Estimates, from a fitted model

For each compound: ML-estimated Debye temperature Θ_D [K]; ML-estimated volume per atom [Å³/atom]
BaCoSi$_3$ = 401, 18.44
YSbSe = 266, 25.1
LaGa$_2$Au$_9$ = 156, 18.26
Ni$_2$Bi = 217, 15.40
ZrGaPd2 = 199, 16.24
Lu$_2$Pd$_3$Si$_5$ = 350, 16.29
Al$_{0.08}$Ti$_{0.92}$O$_2$ = 691, 10.88
NaCuVS$_4$ = 237, 20.8
LiZrAs = 387, 16.89
ScTiVN3 = 780, 9.82
La$_2$Ga$_8$O$_{15}$ = 449, 12.71
CeRu2O2 = 357, 13.54
SrFe$_3$Si$_2$ = 407, 16.00
Ti$_3$Al$_{0.08}$Ga$_{0.92}$ = 436, 16.54
Al$_2$CuSe$_4$ = 248, 22.8
CoIrVSi = 341, 12.56
Co0.2Fe0.8Te0.92 = 198, 20.9
Co0.23Mn0.77 = 444, 12.38
NaMoTaO$_6$ = 362, 13.29
YCu$_2$Nd$_2$Se$_2$O$_4$ = 313, 16.26
Ca$_2$FeZn$_2$As$_2$O$_2$ = 279, 16.14
Ti3Nb3Si7 = 581, 14.88
ZrW$_2$Mo$_3$ = 356, 16.75
Pr$_3$Bi$_4$Pt$_3$ = 176, 25.2